Estimates from a network trained on simulations for real and hypothetical materials (not calculations)

Within ML-r2SCAN with HSE06 band edges, a Lu5Si3 contact to Si(111), with segregated Er (remark: this method failed a lab check; 4f levels left out) is found to have an E_c − E_F at the interface of 0.21 eV.
a ZrNi contact to InAs(110) was studied in ML-r2SCAN with HSE06 band edges (remark: this method failed a lab check), where its E_c − E_F at the interface equals -0.48 eV.
Within ML-r2SCAN with HSE06 band edges, a PtSn2 contact to ZnO(000-1) (remark: this method failed a lab check) is found to have an E_c − E_F at the interface of 0.44 eV.
Within ML-r2SCAN with HSE06 band edges, Pd2Ga on GaSb(001) (remark: this method failed a lab check) is found to have an E_c − E_F at the interface of 0.39 eV.